These calculated values have been blurred a little, so none is exact

* monoclinic ZrO2 (P21/c), C on O's site next to interstitial H: approximate HSE06 (remark: C_O–H_i(+7) may not be converged; C_O–H_i(+5) may not be converged) transition level above valence band (+7/+5) 1.97 eV
* zinc blende Si0.5Ge0.5, As(Si)–V(Ge) pair, long-range-ordered alloy: approximate HSE06 (remark: As_Si–v_Ge(0) can rearrange into a lower defect; As_Si–v_Ge(-1) can rearrange into a lower defect) transition level above valence band (0/-1) 0.55 eV
* monoclinic HfO2, Si(Hf) defect: approximate HSE06 transition level above valence band (+1/0) 0.86 eV
* 4H-SiC (P63mc), C on Si's site next to interstitial H: approximate HSE06 transition level above valence band (+1/0) 1.78 eV
* low quartz (SiO2), Mg(Si)–Mg(Si) pair: approximate HSE06 (remark: Mg_Si–Mg_Si can rearrange into a lower defect) transition level above valence band (0/-1) 3.06 eV
* α-Al2O3, Fe(Al) defect: approximate HSE06 transition level above valence band (-1/-2) 8.09 eV
* 2H-MoS2 (P6_3/mmc), Cl(S)–V(S) pair: approximate HSE06 transition level above valence band (0/-1) 0.72 eV